{"formula": "CsPr2(CN2)2F3", "sg": "C2/c", "case": "(11-2) surface plane", "xc": "ML-r2SCAN", "remark": "4f levels left out", "IP [eV]": 5.2}
{"formula": "RbCdBr3", "sg": "C2/c", "case": "(001) surface plane", "xc": "ML-r²SCAN+rVV10", "IP [eV]": 6.8}
{"formula": "YMnO3", "sg": "Pnma", "case": "(100) surface plane", "xc": "ML-r2SCAN", "IP [eV]": 4.7}
{"formula": "Li3Mg4SbS8", "sg": "P-4", "case": "(110) surface plane", "xc": "ML-r2SCAN", "IP [eV]": 6.0}
{"formula": "In3N2O2F11", "sg": "P21/c", "case": "(011) surface plane", "xc": "ML-r²SCAN+rVV10", "IP [eV]": 8.4}
{"formula": "Hg(OH)2·H2O", "sg": "Cc", "case": "(010) surface plane", "xc": "ML-r2SCAN", "IP [eV]": 6.4}
{"formula": "BeMn4O5", "sg": "I4/mmm", "case": "(001) surface plane", "xc": "ML-r²SCAN+U", "IP [eV]": 4.0}
{"formula": "Na3AsO3S", "sg": "R3c", "case": "(10-14) surface plane", "xc": "ML-r2SCAN", "IP [eV]": 5.0}
{"formula": "Pb2AcCl2F5", "sg": "C2/m", "case": "(010) surface plane", "xc": "ML-r2SCAN", "IP [eV]": 7.5}
{"formula": "CaSnS2", "sg": "Cmcm", "case": "(010) surface plane", "xc": "ML-r²SCAN+rVV10", "IP [eV]": 4.5}
{"formula": "AuAl3AsN5", "sg": "P21", "case": "(10-4) surface plane", "xc": "ML-r2SCAN", "IP [eV]": 5.2}
{"formula": "NaSr(TlF4)(SO4)", "sg": "Pmmn", "case": "(100) surface plane", "xc": "ML-r2SCAN", "IP [eV]": 7.2}
{"formula": "TlLi3TiTeSe3", "sg": "P212121", "case": "(100) surface plane", "xc": "ML-r²SCAN+rVV10", "IP [eV]": 5.5}
{"formula": "K4Y3BiO8", "sg": "R-3m", "case": "(10-14) surface plane", "xc": "ML-r²SCAN+rVV10", "IP [eV]": 3.7}
{"formula": "NaBaHgSb", "sg": "P4/nmm", "case": "(102) surface plane", "xc": "ML-r2SCAN", "IP [eV]": 3.2}
{"formula": "CaAgSF", "sg": "Pcca", "case": "(310) surface plane", "xc": "ML-r²SCAN+rVV10", "IP [eV]": 4.8}
{"formula": "K3Y2ScO6", "sg": "C2/m", "case": "(001) surface", "xc": "ML-r2SCAN", "IP [eV]": 1.8}
{"formula": "SbAsS3", "sg": "Pnma", "case": "(013) surface plane", "xc": "ML-r²SCAN+rVV10", "IP [eV]": 5.7}
{"formula": "ZrIBr", "sg": "Pnnm", "case": "(101) surface", "xc": "ML-r²SCAN+rVV10", "IP [eV]": 3.9}
{"formula": "Ca2SnS4", "sg": "Cmcm", "case": "(010) surface plane", "xc": "ML-r2SCAN", "IP [eV]": 6.0}
{"formula": "NaYO2", "sg": "R-3m", "case": "(0001) surface plane", "xc": "ML-r2SCAN", "IP [eV]": 2.9}
{"formula": "AlSeBr", "sg": "Pbca", "case": "(001) surface", "xc": "ML-r²SCAN+rVV10", "IP [eV]": 7.1}
{"formula": "Ag2CdSnSeS3", "sg": "Pc", "case": "(010) surface plane", "xc": "ML-r²SCAN+rVV10", "IP [eV]": 5.9}
{"formula": "Cr2CO4", "sg": "Fddd", "case": "(133) surface plane", "xc": "ML-r2SCAN", "IP [eV]": 4.9}